Approximate values from a learned model for known or invented materials

Q: What does an ML model of a learned potential give for Si28.2Al8.1Sc2.3O39.9N21.5 glass?
A: The density is 2.73 g/cm³.

Q: What does ML-r2SCAN give for the (001) surface of VMoRu2 in P4/mmm?
A: The work function is 3.96 eV.

Q: What does ML-r²SCAN+rVV10 give for the (11-1) Rb(O2)4 surface in C2/m, No. 12?
A: The work function is 4.77 eV.

Task: estimate the ML-r²SCAN+rVV10 on a learned potential's paths result for Va_{P} migration in La4V4Ni8P9 in P212121, No. 19 (path: the easiest).
Answer: migration barrier 1.65 eV

Q: What does ML-r²SCAN+rVV10 give for a Rh(111)/PbO(001) stack (remark: this method failed a lab check)?
A: The work of separation is 1.21 J/m².

Q: What does ML-r²SCAN, quasi-harmonic to first order give for Mg4SnAs4P4Se3 in P21, No. 4?
A: The mean linear thermal expansion at 300 K by r2SCAN is 6.5 10⁻⁶/K.

Task: estimate the ML-HSE06 result for Cu3InTiS4 in P21/m, No. 11.
Answer: predicted band gap 2.10 eV

Task: estimate the ML-r²SCAN+rVV10 result for Ba4Mg3Mn9S16 in P-31m, No. 162.
Answer: hole mass 2.69 m_e

Q: What does ML-HSE06 with spin–orbit coupling give for the Ga0.4375In0.5625Sb/Al0.8125In0.1875Sb heterojunction, (001) orientation, at the in-plane lattice constant of In0.8125Ga0.1875Sb (remark: this method failed a lab check)?
A: The electron barrier from the first layer into the second is 0.80 eV.

Task: estimate the ML-r2SCAN result for Nb in Co at 600 K.
Answer: free energy of segregation to grain boundaries -0.55 eV

Task: estimate the ML-r2SCAN result for ZrAgBSc in P4mm, No. 99.
Answer: bulk modulus 112 GPa

Q: What does ML-r2SCAN give for LiCuMn5Te8 in P3m1, No. 156?
A: The bulk modulus is 45.1 GPa.